All values below are estimates from a machine-learned model of what the named method would give, not calculations or measurements. Some random noise has been added.

As for Zr(0001) deposited over N at a dose of 5.1e14 cm^-2 on bixbyite-type Sc2O3(110) (remark: this method failed a lab check: a work of adhesion's change between two substrates), the work of separation (relaxed, with the impurity staying on whichever surface gives the lower energy) with ML-r2SCAN+rVV10 comes out at about 2.2 J/m2.
The entry for the F_i defect at the plane of contact between Bi and Si(111) (remark: an idealized interface) records the ML-r2SCAN energy of segregation (dopant at the optimal interface site minus dopant in the semiconductor) as about -2.3 eV.
In this work, the segregation energy (negative when the best interface site is more stable than a site inside the semiconductor) for Mg on a host lattice site at the interface of Si(110) with an overlayer of HfGe2 (remark: an idealized interface) at the ML-r2SCAN level is -2.1 eV.
System: substitutional S at the ZrW2 (relaxed from COD 1540828)/Si(110) interface (remark: an idealized interface); functional: ML-r2SCAN; solute segregation energy (energy with the dopant at its preferred interface site less that with it in the semiconductor): -3.0 eV.
Question: For Mn at an interstitial site bound to a complex of one vacancy and two C on adjoining lattice sites in silicon, what is the interstitial trapping energy (energy before capture minus energy after, neutral charge states throughout) in ML-HSE06? Answer: 3.6 eV.
Entry for the complex formed when the Pt interstitial joins the vacancy-centred GaV cluster in germanium: ML-HSE06 sequential binding energy (energy with which the preformed neutral cluster holds one further neutral interstitial) = 3.8 eV.
Checked the ML-HSE06 interstitial trapping energy (energy before capture minus energy after, neutral charge states throughout) for the complex formed when interstitial Mo joins a dopant-vacancy complex of composition In3V in germanium and got 2.3 eV.
At the ML-HSE06 level, the neutral binding energy (referenced to the two isolated neutral defects, positive if pairing is favoured) for AlN (P63mc) containing substitutional Si on the N site and the Br-on-N substitution as nearest neighbours is 3.9 eV.
With ML-r2SCAN+rVV10, the interfacial work of separation for the Rh(001)-on-HfO2(-111) (baddeleyite structure) interface carrying an amount of F equivalent to 1/2 ML (remark: this method failed a lab check: a work of adhesion's change between two substrates) is 1.9 J/m2.
With exchange and correlation described by ML-HSE06, the defect-pair binding energy (all species neutral, positive for attraction) for an extra Cl atom between lattice sites paired with Cu substituting for Ga at nearest-neighbour distance in GaAs is 1.00 eV.
The relaxed work of separation (impurity left on the energetically preferred surface) obtained with ML-r2SCAN for the Mo(110)/CrB-type NbB(111) interface with S impurities at 9.7e14 cm⁻² (remark: not checked against measurements) is 1.5 J/m2.
For the impurity-modified work of separation of the TiN(001)-on-C49-type TiSi2(111) interface carrying 4.4 H atoms per square nanometre (remark: this method has passed no lab check, and failed one on pairs that react), ML-r2SCAN+rVV10 yields 1.08 J/m².
For S at a site normally held by Ge directly beside S on the Si sublattice in SiGe (F-43m), the binding energy (energy released when two neutral defects form a neutral pair) expected from ML-HSE06 is 2.89 eV.
